Rough figures, taken from calculations and perturbed at random

Compound  Space group  System  Method  Remark  Result
beta-silicon nitride  P6<sub>3</sub>/m  Ge<sub>Si</sub>-Si<sub>N</sub> associate  approximate HSE06  Ge_Si–Si_N can rearrange into a lower defect  transition level above valence band (+3/+2) 0.88 eV
monoclinic ordered Hf<sub>0.5</sub>Zr<sub>0.5</sub>O<sub>2</sub>  Pc  La<sub>Hf</sub>-N<sub>O</sub> associate, an ordered alloy  approximate HSE06  -  transition level above valence band (0/-2) 2.17 eV
beta-gallium(III) oxide  -  S<sub>O</sub>-Ga<sub>i</sub> associate  approximate HSE06  S_O–Ga_i(+3) may not be converged  transition level above valence band (+3/+1) 3.96 eV
silicon  -  Sn<sub>Si</sub>-Si<sub>i</sub> associate  approximate HSE06  -  transition level above valence band (+2/0) 0.03 eV
bromellite (beryllia)  -  B<sub>Be</sub>-H<sub>i</sub> associate  approximate HSE06  B_Be–H_i(-4) may not be converged  transition level above valence band (-2/-4) 8.02 eV
polar orthorhombic hafnia  Pca2<sub>1</sub>  La<sub>Hf</sub>-Ta<sub>Hf</sub> associate  approximate HSE06  the host may rearrange around La_Hf–Ta_Hf(+2)  transition level above valence band (+2/+1) 0.67 eV
monoclinic IGZO  P2/m  H<sub>i</sub>-H<sub>i</sub> associate, an ordered alloy  approximate HSE06  at or just beyond a band edge in HSE06  transition level above valence band (+2/0) 2.74 eV
zinc(II) selenide  -  V<sub>Zn</sub>-V<sub>Zn</sub> associate  approximate HSE06  v_Zn–v_Zn(0) can rearrange into a lower defect; the host may rearrange around v_Zn–v_Zn(0); v_Zn–v_Zn can rearrange into a lower defect  transition level above valence band (0/-2) 1.12 eV
gallium(III) nitride  -  Be<sub>Ga</sub>-Ca<sub>Ga</sub> associate  approximate HSE06  the host may rearrange around Be_Ga–Ca_Ga(+1)  transition level above valence band (+1/0) 0.37 eV
gallium(III) phosphide  -  O<sub>P</sub>-S<sub>P</sub> associate  approximate HSE06  the host may rearrange around O_P–S_P(0)  transition level above valence band (+2/0) 1.13 eV
α-calcium fluoride  -  V<sub>Ca</sub>-H<sub>i</sub> associate  approximate HSE06  v_Ca–H_i(-3) may not be converged  transition level above valence band (-1/-3) 7.64 eV
alpha-aluminum oxide  R-3c  Si<sub>Al</sub>-Zn<sub>Al</sub> associate  approximate HSE06  -  transition level above valence band (+2/+1) 0.37 eV